Estimates for ideal, clean interfaces

{"compound": "Im-3m Li(100) on Fm-3m Pd(111)", "method": "ML-estimated r2SCAN+rVV10", "work of separation (WoS) [J m⁻²]": 3.05}
{"compound": "Fm-3m LuS(100) on I4mm Pb2ZrTiO6(110) [perovskite (100)]", "method": "ML-estimated r2SCAN+rVV10", "remark": "this method failed a lab check: work of separation", "work of separation (WoS) [J m⁻²]": 1.56}
{"compound": "SiS2(010) on SrBi2Ta2O9(100)", "method": "ML-estimated r2SCAN+rVV10", "work of separation (WoS) [J m⁻²]": 0.32}
{"compound": "Sc(0001) on YTaO4(010) (M′-fergusonite type)", "method": "ML-estimated r2SCAN+rVV10", "remark": "this method failed a lab check: a work of adhesion's change between two substrates", "interfacial cleavage energy [J m⁻²]": 1.7}
{"compound": "Nb(111) on Ge(110)", "method": "ML-estimated r2SCAN+rVV10", "remark": "this method failed a lab check: work of separation", "work of separation (WoS) [J m⁻²]": 3.79}
{"compound": "Ti3O(0001) on RuAl(100)", "method": "ML-estimated r2SCAN+rVV10", "work of separation (WoS) [J m⁻²]": 6.54}
{"compound": "Sc2C(0001) on HfS2(0001)", "method": "ML-estimated r2SCAN+rVV10", "remark": "this method failed a lab check: work of separation", "work of separation (WoS) [J m⁻²]": 2.21}
{"compound": "Pb(100) on BaO(100)", "method": "ML-estimated r2SCAN+rVV10", "remark": "this method failed a lab check: work of separation", "work of separation (WoS) [J m⁻²]": 0.51}
{"compound": "Ni3S2(01-12) on ZrRu(111)", "method": "ML-estimated r2SCAN+rVV10", "work of separation (WoS) [J m⁻²]": 3.66}
{"compound": "Ti6O(0001) on NiSi2(111)", "method": "ML-estimated r2SCAN+rVV10", "work of separation (WoS) [J m⁻²]": 3.95}
{"compound": "tetragonal PbTiO3(100) on Sr2Nb2O7(010)", "method": "ML-estimated r2SCAN+rVV10", "work of separation (WoS) [J m⁻²]": 1.31}
{"compound": "Cu3NbSe4(110) on InS(100)", "method": "ML-estimated r2SCAN+rVV10", "work of separation (WoS) [J m⁻²]": 0.41}
{"compound": "ZrRu(110) on Hf2S(0001)", "method": "ML-estimated r2SCAN+rVV10", "work of separation (WoS) [J m⁻²]": 4}
{"compound": "P6/mmm YbSi2(10-11) on I-42d CuInTe2(110)", "method": "ML-estimated r2SCAN+rVV10", "remark": "this method failed a lab check: work of separation", "work of separation (WoS) [J m⁻²]": 0.87}
{"compound": "PtTe(0001) on MgWO4(010)", "method": "ML-estimated r2SCAN+rVV10", "remark": "this method failed a lab check: work of separation", "work of separation (WoS) [J m⁻²]": 0.32}
{"compound": "Nb3Se4(10-10) on TiAl3(101)", "method": "ML-estimated r2SCAN+rVV10", "work of separation (WoS) [J m⁻²]": 1.83}
{"compound": "Nb2AlC(0001) on TaAs2(20-1)", "method": "ML-estimated r2SCAN+rVV10", "work of separation (WoS) [J m⁻²]": 3.92}
{"compound": "W2C(010) on ZrW2(111)", "method": "ML-estimated r2SCAN+rVV10", "work of separation (WoS) [J m⁻²]": 5.69}
{"compound": "NiB(010) on Cu2MgSiS4(010)", "method": "ML-estimated r2SCAN+rVV10", "remark": "this method failed a lab check: work of separation", "work of separation (WoS) [J m⁻²]": 1.1}
{"compound": "TiTc(100) on ZrB2(0001)", "method": "ML-estimated r2SCAN+rVV10", "work of separation (WoS) [J m⁻²]": 6.05}
{"compound": "TbZn(110) on triclinic HfZrO4(001) [baddeleyite (001)]", "method": "ML-estimated r2SCAN+rVV10", "remark": "this method failed a lab check: work of separation", "work of separation (WoS) [J m⁻²]": 2.08}
{"compound": "ScAl3(111) on HfTe3(001)", "method": "ML-estimated r2SCAN+rVV10", "work of separation (WoS) [J m⁻²]": 0.94}
{"compound": "Cd(0001) on K-terminated KMgF3(001) (cubic perovskite type)", "method": "ML-estimated r2SCAN+rVV10", "remark": "this method failed a lab check: a work of adhesion's change between two substrates", "interfacial cleavage energy [J m⁻²]": 0.25}
{"compound": "CaS(100) on Ca2ZnN2(001)", "method": "ML-estimated r2SCAN+rVV10", "work of separation (WoS) [J m⁻²]": 0.51}
{"compound": "Ni3N(10-11) on PbZrO3(001)", "method": "ML-estimated r2SCAN+rVV10", "remark": "this method failed a lab check: work of separation", "work of separation (WoS) [J m⁻²]": 2.11}
{"compound": "CuAl2(101) on ScS(100)", "method": "ML-estimated r2SCAN+rVV10", "work of separation (WoS) [J m⁻²]": 1.16}
{"compound": "I-4 Cu2ZnSnS4(001) on F-43m GaAs(100)", "method": "ML-estimated r2SCAN+rVV10", "work of separation (WoS) [J m⁻²]": 2.43}
{"compound": "ZnF2(110) on Y2GeO5(10-1)", "method": "ML-estimated r2SCAN+rVV10", "work of separation (WoS) [J m⁻²]": 1.28}
{"compound": "TiSe2(0001) on NiSi(111)", "method": "ML-estimated r2SCAN+rVV10", "work of separation (WoS) [J m⁻²]": 1.28}
{"compound": "Fm-3m Al(111) on Pm-3m KNiF3(100)", "method": "ML-estimated r2SCAN+rVV10", "remark": "this method failed a lab check: work of separation", "work of separation (WoS) [J m⁻²]": 0.61}
{"compound": "Sn(101) on Co2B(110)", "method": "ML-estimated r2SCAN+rVV10", "work of separation (WoS) [J m⁻²]": 3.45}
{"compound": "Pd(100) on LaCd(100)", "method": "ML-estimated r2SCAN+rVV10", "work of separation (WoS) [J m⁻²]": 4.46}